Wherever a method is named below, the value is a machine-learned estimate of what it would give, not a calculation or measurement. Some random noise has been added.

Property: relaxed film-substrate work of separation; system: the Pb(001)/Mo₂C(101) boundary decorated with carbon impurities at 1.3e15 cm⁻² (remark: this method has passed no lab check, and failed one on pairs that react); ML-predicted r²SCAN+rVV10 value: 0.36 J m-2.
The ML-predicted r²SCAN+rVV10 result for the interfacial work of separation of the interface between Pb(111) and HfGeO₄(112) containing 4.7 atoms/nm² of nitrogen (remark: this method failed a lab check: a work of adhesion's change between two substrates) is 0.7 J m-2.
The work of separation after relaxation for an overlayer of Bi(0001) on B-terminated ZrB₂(0001) with zirconium at a coverage of 1.57 ML at the buried interface (remark: not checked against measurements), according to ML-predicted r2SCAN, is about 2.0 J m-2.
ML-predicted r2SCAN predicts the relaxed separation work (lower of the values for leaving the impurity on the film or on the substrate) for Re(0001) bonded to Pb-terminated PbTiO₃(100) with carbon at a dose of 1.0e15 cm^-2 in between (remark: not checked against measurements) to be 0.5 J m-2.
Result for the Mg(0001)/Ti₂N(111) interface after the addition of fluorine at a coverage of 1.21 ML (remark: this method has passed no lab check, and failed one on pairs that react), ML-predicted r²SCAN+rVV10 level, film-substrate work of separation (including relaxation, with the impurity remaining on the surface where it is more stable): about 1.15 J m-2.
Q: What is the ML-predicted r2SCAN interfacial work of separation (both surfaces relaxed, impurity retained by the one that binds it more strongly) for the Cu(111)/SrF₂(110) boundary decorated with 11.7 atoms/nm² of chlorine (remark: not checked against measurements)? A: 0.5 J m-2.
Our ML-predicted r2SCAN estimate of the work of separation after relaxation for MgO(001) covered first with 0.83 ML of aluminum and then with Ba(110) (remark: not checked against measurements) is about 0.01 J m-2.
